A fitted model's guesses for possibly hypothetical materials (not calculations):

c-BN(001)/Y₅Sn₃ interface / ML-DFT (r2SCAN) / γ_int 2.80 J/m^2